Approximate values: calculated results with some random noise added.

Note that the approximate r2SCAN migration energy (Em) for three-dimensional transport for diffusion of Nb-site In via Nb vacancies in Nb is 0.73 eV.
We report the approximate HSE06 E(solute at interface) − E(solute in bulk GaAs) for C in place of As at the interface of In0.25Ga0.75As on GaAs(001) (1.56×10¹⁴ per cm²) as about -0.08 eV.
The approximate r2SCAN (VASP, relaxed) result for the segregation energy relative to the bulk of Sb substituting for Si in plane 1 (site 1, 4 Si neighbors) at the a-Ni0.50Si0.50/Si interface, sample 3 is about -1.10 eV.
Method: approximate r2SCAN (Ansatz, on VASP's structure); property: electron SBH shift; structure: Ga substituting for Si in plane 3 (site 2, 4 Si neighbors) at the a-Ti0.50Si0.50/Si interface, sample 1; value: 0.18 eV.
The predicted E(2+/+) - E_VBM for a nearest-neighbor C_{O}–C_{O} pair in ferroelectric orthorhombic HfO2 (remark: a level of C_O–C_O may be missing), using approximate r2SCAN, is 2.6 eV.
[approximate r2SCAN+rVV10 with HSE06 band edges] The Ev(bottom layer) - Ev(top layer) for a vertical HfS2/CdPSe3 heterostructure of monolayers (remark: this method failed a lab check: barrier for holes) is about 0.6 eV.
Turning to Ge_Ga or Ge_In at the In0.5Ga0.5As/InP(001) interface (0.72 x 10^14 cm^-2), the approximate r2SCAN E(solute at interface) − E(solute in bulk InP) amounts to about -0.19 eV.
The approximate HSE06 number for the pair binding energy (Fermi level in the middle of the gap, > 0 is attractive) of a nearest-neighbor Al_{Si}–N_{C} pair in 4H-SiC is about 0.82 eV.
In approximate r2SCAN+rVV10 with HSE06 band edges, the Ec(film) - Ec(substrate) associated with Rb2Se(111) grown on FeSe2(001) is about 0.0 eV.
The short answer is that the approximate HSE06 metastable E_CBM - E(2+/+) for a nearest-neighbor C_{N}–Zn_{Ga} pair in GaN is about 2.0 eV.
